Approximate values from a learned model for real and hypothetical materials.

Calculations on an amorphous SiO2/HfO2 gate stack with 75% Te–25% B oxide dipole layer with ML-r²SCAN (remark: a learned potential made the glass; this method failed a lab check; the HfO2 is largely crystalline) yield a threshold voltage shift ΔVth of -0.861 V. With ML-r²SCAN, we obtain for the tetragonal Ti2Zn(211) surface in I4/mcm, no. 140 an E_surf of 1.89 J/m2. With ML-r²SCAN, we obtain for CaAgRuP2 in F-43m a predicted energy band gap of 0.00 eV. With ML-r²SCAN, we obtain for the cubic NaCr2O4(331) surface in Fd-3m, no. 227 a r²SCAN adsorption energy of H of -1.15 eV. With ML-HSE06, we obtain for tetragonal Li2Mg2SbAs in I-42d, no. 122 a predicted energy band gap of 1.78 eV. Calculations on a GaN channel with an amorphous Tb0.8Tm0.2O1.5 dielectric with ML-r2SCAN with hybrid band edges (remark: a learned potential made the glass; this method failed a lab check; 4f levels left out) yield a conduction band discontinuity (Tb0.8Tm0.2O1.5 relative to GaN) of 1.26 eV. With ML-PBEsol, we obtain for the (20-1) surface of CaTa2S6 in C2 an E_surf of 0.21 J/m2. Calculations on the monoclinic ordered Zr0.2Ti0.8C(11-2) surface in C2/m, no. 12 with an ML model of the study of adsorption in HSE06+D4 (starting from r2SCAN's structures) yield a sulfur adsorption energy E_ads at the HSE06-D4 level of -1.61 eV.